Task: estimate the ML-DFT (r2SCAN) result for Ta8 Ti1 W3 [P3m1].
Answer: imaginary part of the interband dielectric function at 1.5 eV 24